A fitted model's guesses for materials that may not exist

compound & functional & remark & EWF [eV] \\
\hline
crystalline Ta$_3$CoC$_4$ electrode on a-Al$_2$O$_3$ & ML-r2SCAN meta-GGA & a learned potential made the glass; this method failed a lab check & 4.05 \\
InNi electrode on a-ZrO$_2$, with 4.5 O/nm² at the interface & ML-r2SCAN meta-GGA & a learned potential made the glass; this method failed a lab check & 4.68 \\
PtHf on amorphous HfO2 & ML-r2SCAN meta-GGA & a learned potential made the glass; this method failed a lab check & 3.63 \\
crystalline Ti$_3$NbN$_4$ electrode on a-Al$_2$O$_3$ & ML-r2SCAN meta-GGA & a learned potential made the glass; this method failed a lab check & 3.42 \\
crystalline NbRh electrode on a-Al$_2$O$_3$ & ML-r2SCAN meta-GGA & a learned potential made the glass; this method failed a lab check & 4.29 \\
CoOs electrode on a-HfO$_2$, with 4.5 O/nm² at the interface & ML-r2SCAN meta-GGA & a learned potential made the glass; this method failed a lab check & 4.98 \\
BiCu electrode on a-SiO$_2$ & ML-r2SCAN meta-GGA & a learned potential made the glass; this method failed a lab check & 4.12 \\
MgPd on amorphous Al2O3 & ML-r2SCAN meta-GGA & a learned potential made the glass; this method failed a lab check & 3.70 \\